Compound	Symmetry	Method	Energy of formation [eV per atom]
monoclinic BaF4·3H2O	#14	ML-r²SCAN+rVV10	-2.01
monoclinic BiNb2O7	#9	ML-r²SCAN	-2.34
monoclinic Hf2Cr2N3	#12	ML-r²SCAN	-1.26
triclinic Pt3Te2S9	#1	ML-r²SCAN+D4	-0.22
tetragonal La2Ni3RhSi4	#115	ML-r²SCAN	-0.86
Zr4Sc15V3CrP13	Pm	ML-PBEsol	-1.21
monoclinic Ni3Ir2Zn2	#12	ML-r²SCAN	-0.10
monoclinic NaOH·H2O	#12	ML-r²SCAN	-1.27